Surrogate-model predictions

{"formula": "CuAu-I-type MnPt(001) covered by bcc Cr(100)", "xc": "ML-predicted r2SCAN+rVV10", "work of separation [J/m²]": 3.72}